Approximate values from a learned model for materials that may not exist (not simulated directly):

crystal	space group	method	predicted band-gap energy [eV]
orthorhombic Cs$_{2}$ZnTiSe$_{4}$	Fddd	ML-GW (G₀W₀@r²SCAN)	3.7